| formula | symmetry | system | functional | remark | result |
|---|---|---|---|---|---|
| tetragonal lanthanum oxyfluoride (101)/trigonal neodymium oxyselenide (01-11) | - | - | ML-r²SCAN+rVV10 with HSE06 band edges | 4f levels left out | valence offset (film less substrate) -1.94 eV |
| Na4Pa3PuN8 | R-3m | - | ML-r2SCAN | - | mean electron effective mass 12.9 m_e |
| Ga6Ge17P30S47 glass | - | - | ML-HSE06 | a learned potential made the glass | estimated gap without tail states 2.39 eV |
| KLa2TaO6 | C2/m | - | ML-r2SCAN | - | estimated band gap 4.47 eV |
| K2CaBr4 | Pbam | (010) surface | ML-r²SCAN+rVV10 | - | surface energy 0.26 J/m2 |
| cobalt(0001)/SrO-terminated strontium titanate (001) interface | - | - | ML-r²SCAN+rVV10 with HSE06 band edges | - | electron barrier 0.73 eV |
| Mo(110) on ZnTiO3(0001) (ilmenite structure) | - | - | ML-r²SCAN+rVV10 with HSE06 band edges | - | electron barrier 1.08 eV |
| germanium(111)–cobalt distannide interface | - | - | ML-r²SCAN with HSE06 band edges | this method failed a lab check | electron barrier 0.68 eV |
| Y2RuO5(O2) | Pmc21 | - | ML-r²SCAN+rVV10 | - | formation energy -2.28 eV/atom |
| chalcopyrite CdSnSb2 | - | (001) surface | ML-RPBE | - | adsorption energy of C by RPBE 4.21 eV |
| Co3Ti gate on amorphous zirconia, with 4.5 interfacial O atoms per nm² | - | - | ML-r2SCAN | a learned potential made the glass; this method failed a lab check | effective work function 4.26 eV |
| Gd4GeSe3N3 | P-1 | - | ML-r2SCAN | - | shear modulus 39.6 GPa |
| Y4Sn2N | I4/mmm | - | ML-r²SCAN, quasi-harmonic to first order | - | mean linear thermal expansion at 300 K by r2SCAN 12.1 10⁻⁶/K |
| NbPt2 on GaSb(001) | - | - | ML-r2SCAN | - | interface energy 0.69 J/m² |
| LiNiAsO4 | Cmcm | (011) surface | ML-r²SCAN+U | - | surface energy 0.87 J/m2 |
| Ca3Zn4P2 | P-62m | - | ML-r2SCAN | - | bulk modulus 61 GPa |
| As35Te14Se51 glass | - | - | ML-HSE06 | a learned potential made the glass | estimated gap without tail states 1.93 eV |
| PaSe | P4/nmm | - | ML-r²SCAN+D4 | - | shear modulus 45.1 GPa |
| Ge15As18Te4Se63 glass | - | - | ML-r²SCAN+D3 | a learned potential made the glass | estimated gap without tail states 1.72 eV |
| C12H13CuNO3 | P-1 | (113) surface, from the bulk band edges | ML-HSE06 | - | ionization energy 6.35 eV |
| YCdCuS3 | P63/m | (10-10) surface | ML-r2SCAN | - | ionization energy 5.35 eV |
| CsB16As2P3 | P2/c | - | ML-r²SCAN+rVV10 | - | bulk modulus 91 GPa |
| glassy Co69W23Zr8 | - | - | ML-r2SCAN | a learned potential made the glass; the modulus is about 15% above a fully relaxed glass's | Young's modulus 169 GPa |
| Mg2PtZn6 | P-3m1 | - | ML-r2SCAN | - | formation energy -0.25 eV/atom |